Estimates, from a fitted model

# ML-estimated direct gap E_g^d [electron volts]; ML-estimated Debye θ [kelvins]; ML-estimated bulk modulus [GPa]; ML-estimated room-temperature thermal conductivity [W/(m K)]
K3TaTe4 (I-43m) is 1.73, 117, 13.6, 0.75
Ni3HgC5N8 is 3.00, 322, 48.7, 4.70
Cu1.3CdGa1.7Se4 is 1.46, 235, 62, 2.32
YAl3C3 is 2.05, 752, 159, 12.3
TiHg3Br7Cl3 is 2.79, 111, 12.8, 0.356
In2Te5O13 is 4.00, 273, 49.4, 1.64
Rh(GaAs)3 is 0.95, 308, 85, 3.42
Ba0.04Sr0.96TiO3 is 3.70, 508, 170, 8.0
NaPBe is 2.55, 517, 48.5, 14.6
Li3Ba3Hf3BN8 is 2.54, 337, 93, 1.73
Cs3Cr6In3SiO26 is 3.39, 263, 27.6, 2.26
Er0.1Mo0.9WSe4 is 1.40, 238, 47.2, 15.9
Li2Nb4O11 is 3.85, 480, 111, 2.84
CsTaS3 is 1.31, 171, 24.0, 0.80
Lu2ZnS4 is 2.56, 272, 77, 3.17
Ta0.25V0.75Fe1.23Te3 is 0.23, 185, 34.9, 1.50
S5GeIr2 is 1.56, 333, 112, 8.6
Zn2O(SeO4) is 4.60, 344, 67, 2.74
KSiS2 is 3.94, 236, 20.5, 1.98
Al0.0193Si0.026Sn0.008Ge0.9467 is 0.87, 348, 71, 9.5
La1.13Tb0.87S3 is 1.90, 287, 77, 1.46
YbGa2O4 is 3.02, 474, 165, 5.8
Ba0.45Sr0.55TiO3 is 3.74, 471, 148, 4.27
Ga1.82Fe0.18O3 is 4.16, 558, 198, 6.9